Neural-network predictions for real and hypothetical materials (not simulated directly).

[ML-PBEsol] tetragonal CoFeAl2B4 in P4/mmm, No. 123: bulk elastic modulus = 227 GPa